Estimated by a model fitted to DFT

## hexagonal PdTe(10-10) grown on hexagonal Hf(0001)
ML-predicted r²SCAN+rVV10 results
separation work: 3.18 J/m^2

## cubic TiRu(100) grown on WC-type MoP(10-11)
ML-predicted r²SCAN+rVV10 results
separation work: 4.67 J/m^2

## cubic ScSb(100) grown on trigonal CaCd2As2(10-11)
ML-predicted r²SCAN+rVV10 results
remark: this method failed a lab check: work of separation
separation work: 0.75 J/m^2

## cubic SrPd2(100) grown on tetragonal Zr3Te(100)
ML-predicted r²SCAN+rVV10 results
separation work: 2.76 J/m^2

## zinc-blende AlSb(111)A grown on cubic PbSe(111)
ML-predicted r²SCAN+rVV10 results
separation work: 1 J/m^2

## hexagonal Mo2GaC(10-12) grown on hexagonal VB2(10-11)
ML-predicted r²SCAN+rVV10 results
separation work: 2.84 J/m^2

## monoclinic Nb2Se(100) grown on rhombohedral Ti5Al2C3(0001)
ML-predicted r²SCAN+rVV10 results
separation work: 3.13 J/m^2

## Na(110) on a Mo-terminated MoB2(0001) substrate
ML-predicted r²SCAN+rVV10 results
remark: this method has passed no lab check, and failed one on pairs that react
ideal work of separation (W_sep): 1.45 J/m^2

## Pb(111) on a KBr(001) substrate
ML-predicted r²SCAN+rVV10 results
remark: this method failed a lab check: a work of adhesion's change between two substrates
ideal work of separation (W_sep): 0.27 J/m^2

## cubic ScPt(110) grown on cubic Li3Sb(111)
ML-predicted r²SCAN+rVV10 results
remark: this method failed a lab check: work of separation
separation work: 1.05 J/m^2

## Fm-3m Tl2PtCl6(110) on Fm-3m CaF2(110)
ML-predicted r²SCAN+rVV10 results
separation work: 0.22 J/m^2

## L10 NbIr(101) grown on rhombohedral SnSb2Te4(0001)
ML-predicted r²SCAN+rVV10 results
remark: this method failed a lab check: work of separation
separation work: 1.59 J/m^2

## cubic Nb3Ge(100) grown on cubic Rb2TeCl6(100)
ML-predicted r²SCAN+rVV10 results
remark: this method failed a lab check: work of separation
separation work: 0.65 J/m^2

## cubic YB6(110) grown on trigonal Ag2F(10-10)
ML-predicted r²SCAN+rVV10 results
separation work: 2.86 J/m^2

## cubic K2PtCl6(100) grown on cubic AlAs(110)
ML-predicted r²SCAN+rVV10 results
separation work: 0.29 J/m^2

## cubic BeS(110) grown on chalcopyrite CuBS2(101)
ML-predicted r²SCAN+rVV10 results
separation work: 0.59 J/m^2

## Fm-3m Cu(100) on F-43m AgI(110)
ML-predicted r²SCAN+rVV10 results
remark: this method failed a lab check: work of separation
separation work: 1.14 J/m^2

## hexagonal Mg(0001) grown on trigonal Co2AlSi2(11-20)
ML-predicted r²SCAN+rVV10 results
separation work: 2.13 J/m^2

## trigonal CaMg2As2(10-11) grown on rhombohedral KErS2(10-14)
ML-predicted r²SCAN+rVV10 results
separation work: 0.73 J/m^2

## Fm-3m Co2MnSi(110) on I4/m Ti4O5(101)
ML-predicted r²SCAN+rVV10 results
separation work: 3.15 J/m^2

## tetragonal InGaP2(112) [zincblende (110)] grown on cubic MgAl2O4(110)
ML-predicted r²SCAN+rVV10 results
separation work: 1.2 J/m^2

## I41md NbP(101) on P63/mmc Pt2B(0001)
ML-predicted r²SCAN+rVV10 results
separation work: 3.43 J/m^2

## V(110) on a CaMoO4(001) substrate
ML-predicted r²SCAN+rVV10 results
remark: this method failed a lab check: a work of adhesion's change between two substrates
ideal work of separation (W_sep): 2.57 J/m^2

## L12 VRh3(110) grown on zinc-blende AlSb(110)
ML-predicted r²SCAN+rVV10 results
remark: this method failed a lab check: work of separation
separation work: 2.94 J/m^2

## fcc Au(111) grown on cubic NaCl(100)
ML-predicted r²SCAN+rVV10 results
remark: this method failed a lab check: work of separation
separation work: 0.41 J/m^2

## TiSi2(001) [Cmcm] grown on body-centered tetragonal In(110)
ML-predicted r²SCAN+rVV10 results
separation work: 1.4 J/m^2

## Ibam V6Si5(110) on C2/m Hf2Te(001)
ML-predicted r²SCAN+rVV10 results
separation work: 1.72 J/m^2

## Pnma ZrPtGe(100) on Fm-3m Co2MnGe(100)
ML-predicted r²SCAN+rVV10 results
separation work: 4.51 J/m^2

## fcc Pd(100) grown on cubic Ag3PO4(100)
ML-predicted r²SCAN+rVV10 results
remark: this method failed a lab check: work of separation
separation work: 1.91 J/m^2

## tetragonal TaAs(001) grown on rhombohedral CaCN2(11-20)
ML-predicted r²SCAN+rVV10 results
remark: this method failed a lab check: work of separation
separation work: 0.16 J/m^2

## Fm-3m ThP(100) on P-3m1 Ac2O3(0001)
ML-predicted r²SCAN+rVV10 results
remark: this method failed a lab check: work of separation
separation work: 1.04 J/m^2

## P63/mmc CuS(0001) on F-43m GaP(111)B
ML-predicted r²SCAN+rVV10 results
remark: this method failed a lab check: work of separation
separation work: 1.61 J/m^2